Surrogate-model predictions

formula & space group & system & theory & remark & result \\
\hline
AlN & - & defect pair of substitutional lanthanum on the aluminum site and the vanadium interstitial & ML-predicted hybrid DFT (HSE06) & - & pair binding energy (isolated defects minus complex) for La_Al^{×} + vanadium_i^{•} -> (La_Al–vanadium_i)^{•} 0.47 eV \\
θ-Al2O3 & - & Li_i defect directly beside an extra Cr atom between lattice sites & estimated HSE06 & - & binding energy, neutral complex from neutral partners 1.38 eV \\
monoclinic HfO2 & P21/c & interstitial C next to interstitial Mn & ML-HSE06 & shallow levels aren't counted & transition level above valence band (+5/+3) 2.46 eV \\
β-Si3N4 & P63/m & interstitial K next to interstitial K & ML-predicted HSE06 & - & Fermi-level-dependent binding energy at mid-gap -0.43 eV \\
rutile GeO2 & - & substitutional Be on the Ge site as a nearest neighbour of a single Cl interstitial & estimated HSE06 & - & defect-pair binding energy for Be_Ge(-2) + Cl_i(+1) → Be_Ge–Cl_i(-1) 2.17 eV \\
wurtzite GaN & - & Sr on Ga's site next to W on Ga's site & ML-estimated HSE06 & - & binding energy of the pair in charge state +1 1.14 eV \\
SiC & F-43m & As migration by the interstitial mechanism, 3C, charge 0 & estimated r2SCAN & - & activation energy for migration 1.73 eV \\
baddeleyite (ZrO2) & - & complex of substitutional W on the Zr sublattice and a Fe interstitial & ML-predicted HSE06 & shallow levels aren't counted & ε(-1/-2) above the valence band maximum 4.89 eV \\
bulk 2H-WS2 & - & one C atom in place of a host S atom next to interstitial Li & ML-HSE06 & shallow levels aren't counted & distance of the 0/-1 level below the conduction band 1.04 eV \\
cubic In2O3 & - & P-on-O substitution directly beside N occupying one O site & estimated HSE06 & - & pair binding energy (N_O(+1) + P_O(+3) → N_O–P_O(+4)) 3.02 eV \\
zinc-blende InP & F-43m & complex of F replacing a P atom and Nb replacing an In atom & ML-estimated HSE06 & shallow levels aren't counted & E_C − ε(+1/0) 0.36 eV \\
2H-MoS2 & P63/mmc & nearest-neighbour pair of Mg substituting for Mo and Ti at a site normally held by Mo & estimated HSE06 & - & charge-conserving binding energy for Mg_Mo(0) + Ti_Mo(-1) → Mg_Mo–Ti_Mo(-1) 0.79 eV \\
Si-I & - & nearest-neighbor pair of interstitial Co and a vacancy on the Si site & surrogate HSE06 & shallow levels aren't counted & 0/-1 thermodynamic level below the CBM 0.46 eV \\
LiTaO3 & - & Mn interstitial with charge +3, rhombohedral & ML-estimated HSE06 & - & migration barrier 1.86 eV \\
β-Ga2O3 & - & complex of a single Cu atom replacing Ga and the In_Ga substitutional defect at nearest-neighbour separation & ML-HSE06 & - & charge-neutral pair binding energy 0.05 eV \\
C54 TiSi2 & - & Au substituting Si and migrating via a Si vacancy & surrogate r2SCAN & - & hopping barrier for long-range diffusion 1.33 eV \\
sinoite (Si2N2O) & - & Ga on N's site next to Sb on Si's site & estimated HSE06 & - & energy released by the reaction Ga_N(+1) + Sb_Si(+1) → Ga_N–Sb_Si(+2) 0.32 eV \\
germanium & - & P at a site normally held by Ge adjacent to the Cl interstitial & surrogate HSE06 & shallow levels aren't counted & +1/0 thermodynamic level (from VBM) 0.38 eV \\
NiSi & Pnma & F migration by the vacancy mechanism, orthorhombic, on Si's site, paired with a vacancy of Si & estimated r2SCAN & - & activation energy for migration 1.6 eV \\
rhombohedral LaAlO3 & R-3c & Mg replacing a La atom paired with a Cr_i interstitial & ML-predicted HSE06 & shallow levels aren't counted & ε(-1/-2) referenced to the valence band edge 5.25 eV \\
anatase TiO2 & - & C substituting for Ti paired with Zn on the Ti site & estimated HSE06 & shallow levels aren't counted & transition level below conduction band (+2/+1) 3 eV \\
HfSiO4 & I41/amd & Ta migration by the interstitial mechanism, zircon-type, charge 0 & estimated r2SCAN & - & kinetic barrier to long-range diffusion 0.73 eV \\
fluorite CaF2 & - & nearest-neighbor pair of substitutional Na on the Ca sublattice and a Cl_F substitution & ML-estimated HSE06 & shallow levels aren't counted & +3/+2 charge-state transition energy above the VBM 0.54 eV \\
alpha-quartz SiO2 & - & nearest-neighbour pair of one Fe atom in an interstitial position and the O monovacancy & ML-HSE06 & shallow levels aren't counted & +2/+1 charge-state transition energy above the VBM 1.91 eV \\
zinc-blende CdTe & F-43m & Ta_Cd-V_Cd complex & ML-estimated HSE06 & shallow levels aren't counted & depth of the +1/-1 level below the CBM 1.18 eV \\
C & Fd-3m & Ag_C-F_i complex & surrogate HSE06 & - & stabilization energy of the pair in Ag_C(+1) + F_i(-1) → Ag_C–F_i(0) 3.08 eV \\
α-SnO & P4/nmm & Ag on Sn's site next to interstitial H & surrogate HSE06 & - & neutral binding energy 1.11 eV \\
InGaZnO4 & P2/m & Nb_Ga substitutional defect next to W substituting for In, an ordered alloy & estimated HSE06 & - & reaction energy gain for Nb_Ga(+2) + W_In(+1) → Nb_Ga–W_In(+3) -0.39 eV \\
zinc-blende GaAs & - & Sn_Ga-Zr_Ga complex & ML-estimated HSE06 & - & binding energy (positive if they attract) (Fermi level at the conduction band's bottom) -0.26 eV \\
cuprite Cu2O & - & interstitial Ge, q = +4 & ML-r2SCAN & - & migration enthalpy 0.88 eV \\
zinc-blende ZnS & F-43m & Na_Zn substitution paired with yttrium replacing a zinc atom & ML-HSE06 & - & defect-pair binding energy for Na_Zn(-1) + Y_Zn(+1) → Na_Zn–Y_Zn(0) 0.45 eV \\
cubic Y2O3 & Ia-3 & Si_Y-Zn_Y complex & surrogate HSE06 & shallow levels aren't counted & transition level above valence band (+2/+1) 0.86 eV \\